These calculated values have been blurred a little, so none is exact

| Compound | Symmetry | Case | Functional | Remark | Binding energy (positive if they attract) (S_O(0) + v_Hf(0) → S_O–v_Hf(0)) [eV] |
|---|---|---|---|---|---|
| monoclinic HfO2 | P21/c | S on O's site next to a vacancy of Hf | approximate HSE | S_O–v_Hf(0) can rearrange into a lower defect; S_O–v_Hf can rearrange into a lower defect; the host may rearrange around v_Hf(0) | 7.44 |